Estimated by a model fitted to DFT

ML-estimated HSE06 run on 4H-SiC, single S atom replacing C paired with substitutional F on the C site at nearest-neighbour distance finished: association energy for F_C(-1) + S_C(0) → F_C–S_C(-1) = 1.66 eV
surrogate HSE06 run on rutile SnO2 in P42/mnm, N substituting for O paired with Se replacing an O atom finished: pair binding energy (N_O(+2) + Se_O(+2) → N_O–Se_O(+4)) = 1.35 eV
ML-HSE06 run on w-AlN, N substituting for Al in the first coordination shell of Zn occupying one Al site finished: binding energy when E_F lies at the valence band's top = 0.45 eV
ML-estimated HSE06 run on rhombohedral LaAlO3, one Sc atom in place of a host La atom with Sn at a site normally held by Al as its nearest neighbour finished: binding energy at E_F = the conduction band's bottom = 0.31 eV
estimated HSE06 run on hexagonal GaN, substitutional Sb on the Ga sublattice beside Li substituting for Ga finished: binding energy of the neutral pair = 6.54 eV
ML-HSE06 run on SiGe, ordered as zinc blende (the real alloy is random), vacancy on the Ge sublattice paired with a single Co interstitial at nearest-neighbour distance finished: stabilization energy of the pair in v_Ge(-2) + Co_i(0) → v_Ge–Co_i(-2) = 2.17 eV
surrogate HSE06 run on tetragonal SrTiO3 in I4/mcm, single Ti vacancy directly beside one Fe atom in place of a host Ti atom finished: binding energy (positive if they attract) (Fe_Ti(0) + v_Ti(0) → Fe_Ti–v_Ti(0)) = 0.19 eV
ML-estimated HSE06 run on cubic Sc2O3 in Ia-3, Mo on Sc's site next to S on O's site finished: energy released by the reaction Mo_Sc(+1) + S_O(0) → Mo_Sc–S_O(+1) = 0.61 eV
surrogate HSE06 run on diamond cubic Si in Fd-3m, nearest-neighbor pair of P substituting for Si and Ag on the Si site finished: binding energy for all-neutral constituents = 1.51 eV
surrogate HSE06 run on α-quartz SiO2, one Zn atom in place of a host Si atom paired with a single F atom replacing O at nearest-neighbour distance finished: association energy for F_O(+1) + Zn_Si(0) → F_O–Zn_Si(+1) = 1.64 eV
ML-HSE06 run on zinc-blende InP in F-43m, Sb_In-Si_In complex finished: energy released by the reaction Sb_In(+1) + Si_In(+1) → Sb_In–Si_In(+2) = -0.23 eV
estimated HSE06 run on diamond, nearest-neighbor pair of a Sr_C substitution and As replacing a C atom finished: binding energy (positive if they attract) (As_C(+1) + Sr_C(-1) → As_C–Sr_C(0)) = 2.2 eV
ML-HSE06 run on MgO in Fm-3m, nearest-neighbour configuration of Sn at a site normally held by Mg and Cl occupying one O site finished: binding energy of the neutral pair = 0.93 eV
estimated HSE06 run on zinc-blende GaAs, Cu on Ga's site next to interstitial O finished: binding energy when E_F lies at the conduction band's bottom = 0.03 eV
ML-predicted HSE06 run on h-BN, nearest-neighbor pair of an extra, interstitial chlorine atom and tin on the boron site finished: binding energy (positive if they attract) (between neutral defects) = 2.71 eV
estimated HSE06 run on anatase (TiO2), Sr_Ti substitutional defect paired with one Ba atom in place of a host Ti atom at nearest-neighbour distance finished: energy gain upon Ba_Ti(0) + Sr_Ti(0) → Ba_Ti–Sr_Ti(0) = 0.91 eV